Hg1 S1 [No. 154], Sr in an interstitial position (Sr_i) | ML-r2SCAN+rVV10, against HSE06's band edges | distance of the deepest charge transition level from the closer band edge 0.62 eV
ordered Ga0.5Al0.5SiSe [No. 164], H in an interstitial position (H_i) | ML-r2SCAN, against HSE06's band edges | distance of the deepest charge transition level from the closer band edge 0.59 eV
Be1 Cd1 Se2 [No. 122], As replacing Se (AsSe) | ML-r2SCAN, against HSE06's band edges | distance of the deepest charge transition level from the closer band edge 1.16 eV
Bi1 In1 Te3 [No. 11], H in an interstitial position (H_i) | ML-r2SCAN+rVV10, against HSE06's band edges | distance of the deepest charge transition level from the closer band edge 0.205 eV
MgAl2GeN4 [I-42m], interstitial H | ML-r2SCAN, against HSE06's band edges | distance of the deepest charge transition level from the closer band edge 1.21 eV
Ge1 Mg1 O3 [No. 148], Si replacing Ge (SiGe) | ML-r2SCAN, against HSE06's band edges | distance of the deepest charge transition level from the closer band edge 0.97 eV
La3Lu5O8Cl4Br4 [Cmm2], Tc on Lu's site | ML-r2SCAN+rVV10, against HSE06's band edges | distance of the deepest charge transition level from the closer band edge 2.01 eV
Ba1 O3 Ti1 [No. 160], N replacing O (NO) | ML-r2SCAN, against HSE06's band edges | distance of the deepest charge transition level from the closer band edge 1.59 eV
In4 O12 Sn3 [No. 2], Cu in an interstitial position (Cu_i) | ML-r2SCAN, against HSE06's band edges | distance of the deepest charge transition level from the closer band edge 0.93 eV
Hf3 N2 O3 [No. 63], C replacing N (CN) | ML-r2SCAN, against HSE06's band edges | distance of the deepest charge transition level from the closer band edge 1.68 eV
CdBe4Te5 [I-4m2], Ag on Te's site | ML-r2SCAN+rVV10, against HSE06's band edges | distance of the deepest charge transition level from the closer band edge 0.89 eV
Ca4 Ir1 N12 Zr3 [No. 146], Mn replacing Ca (MnCa) | ML-r2SCAN, against HSE06's band edges | distance of the deepest charge transition level from the closer band edge 0.52 eV